Estimates, from a fitted model

# ML-estimated band gap [electron-volts]; ML-estimated melting point [K]
C₈.₄B₀.₆H₈: 3.46 413
Rb4RuO4: 0.98 1056
In₀.₁₆Ga₀.₈₄AgTe₂: 1.24 993
Pb₀.₄Ge₀.₆O₂: 2.40 1336
CdSiAg₂Se₃S: 2.13 1109
NaIn3O5: 3.31 1801
ordered Si₀.₂₅Sn₀.₇₅: 0.42 662
Zn₀.₉₇Ca₀.₀₃Sb₂O₆: 3.45 1626
Co₀.₅Mn₀.₅O: 3.00 1870
Sr₀.₉₂Sn₀.₀₈Cl₂ (Fm-3m, #225): 5.77 1077
Ta₂ZrO₇: 3.85 2236
RbLaS₃: 2.72 1234
KAs₀.₉₈F₀.₀₂Se₃: 1.79 668
ZnS₀.₅₃Se₀.₄₇: 3.03 1766
V₂TeO₇: 2.37 942
Bi₁.₉₉Sn₀.₀₁S₂Se: 0.60 995